cubic SrFeO3 (space group Pm-3m, no. 221) by ML-r²SCAN, quasi-harmonic to first order → direction-averaged linear expansion coefficient αL(300 K) computed with the r2SCAN functional 15.5 10⁻⁶/K